PtSn4 on AlP(001) by ML-r2SCAN with HSE06 band edges (remark: this method failed a lab check) -> n-type barrier height 0.73 eV
Er contact to SiGe(110) by ML-r2SCAN with HSE06 band edges (remark: this method failed a lab check; 4f levels left out) -> n-type barrier height 0.57 eV
Ti2N on AlSb(001) by ML-r2SCAN with HSE06 band edges (remark: this method failed a lab check) -> n-type barrier height 1.03 eV
YNi₃ contact to AlGaSb₂(001) by ML-r2SCAN with HSE06 band edges (remark: this method failed a lab check) -> n-type barrier height 0.19 eV
YIr contact to GaAs(100) by ML-r2SCAN with HSE06 band edges (remark: this method failed a lab check) -> n-type barrier height 0.32 eV
Nb₂AlC contact to c-BN(001) by ML-r2SCAN with HSE06 band edges (remark: this method failed a lab check) -> n-type barrier height 2.71 eV
Nb₃Sb contact to GaN(101̄0) by ML-r2SCAN with HSE06 band edges (remark: this method failed a lab check) -> n-type barrier height 0.86 eV
LaPb₃ contact to Si(110), with interfacial Bi by ML-r2SCAN with HSE06 band edges (remark: this method failed a lab check) -> n-type barrier height 0.48 eV
YGe on BP(001) by ML-r2SCAN with HSE06 band edges (remark: this method failed a lab check) -> n-type barrier height 0.94 eV
PdSb contact to diamond(100) by ML-r2SCAN with HSE06 band edges (remark: this method failed a lab check) -> n-type barrier height 4.45 eV
NbCr₂ contact to β-Ga₂O₃(001) by ML-r2SCAN with HSE06 band edges (remark: this method failed a lab check) -> n-type barrier height 0.15 eV
ZrMo₂ contact to AlGaAs₂(110) by ML-r2SCAN with HSE06 band edges (remark: this method failed a lab check) -> n-type barrier height 0.68 eV
Hf₂Cu contact to 6H-SiC(0001̄) by ML-r2SCAN with HSE06 band edges (remark: this method failed a lab check) -> n-type barrier height 0.76 eV
Ru₂B₃ contact to BAs(001) by ML-r2SCAN with HSE06 band edges (remark: this method failed a lab check) -> n-type barrier height 1.32 eV
IrSn contact to AlGaAs₂(110) by ML-r2SCAN with HSE06 band edges (remark: this method failed a lab check) -> n-type barrier height 0.98 eV
Zr₂Pd contact to ZnO(0001) by ML-r2SCAN with HSE06 band edges (remark: this method failed a lab check) -> n-type barrier height -0.38 eV
MgAg contact to BP(110) by ML-r2SCAN with HSE06 band edges (remark: this method failed a lab check) -> n-type barrier height 1.38 eV
Er5Si3 on Si(001), with segregated C by ML-r2SCAN with HSE06 band edges (remark: this method failed a lab check; 4f levels left out) -> n-type barrier height 0.23 eV
Ni₂Ga₃ contact to c-BN(001) by ML-r2SCAN with HSE06 band edges (remark: this method failed a lab check) -> n-type barrier height 3.16 eV
NbCr2 on AlGaN2(10-10) by ML-r2SCAN with HSE06 band edges (remark: this method failed a lab check) -> n-type barrier height 1.57 eV
Nb3Te on SiGe(001) by ML-r2SCAN with HSE06 band edges (remark: this method failed a lab check) -> n-type barrier height 0.62 eV
MgLa on CdS(10-10) by ML-r2SCAN with HSE06 band edges (remark: this method failed a lab check) -> n-type barrier height -0.22 eV
NbAu₂ contact to ZnTe(001) by ML-r2SCAN with HSE06 band edges (remark: this method failed a lab check) -> n-type barrier height 1.31 eV
NiSb contact to GaN(0001̄) by ML-r2SCAN with HSE06 band edges (remark: this method failed a lab check) -> n-type barrier height 1.17 eV
Zr₅Si₃ contact to AlGaAs₂(110) by ML-r2SCAN with HSE06 band edges (remark: this method failed a lab check) -> n-type barrier height 0.72 eV
Yb₃Ge₅ contact to diamond(110) by ML-r2SCAN with HSE06 band edges (remark: this method failed a lab check) -> n-type barrier height 4.15 eV
PdBi₂ contact to 3C-SiC(100) by ML-r2SCAN with HSE06 band edges (remark: this method failed a lab check) -> n-type barrier height 0.65 eV
PdSb on InGaP2(110) by ML-r2SCAN with HSE06 band edges (remark: this method failed a lab check) -> n-type barrier height 0.96 eV
NbGa₃ contact to Si(110) by ML-r2SCAN with HSE06 band edges (remark: this method failed a lab check) -> n-type barrier height 0.48 eV
Ni₃Sb contact to Si(110), with interfacial H by ML-r2SCAN with HSE06 band edges (remark: this method failed a lab check) -> n-type barrier height 0.53 eV
Pt₅Ga₃ contact to ZnS(110) by ML-r2SCAN with HSE06 band edges (remark: this method failed a lab check) -> n-type barrier height 1.60 eV
Pt₇Cu contact to BeTe(001) by ML-r2SCAN with HSE06 band edges (remark: this method failed a lab check) -> n-type barrier height 2.02 eV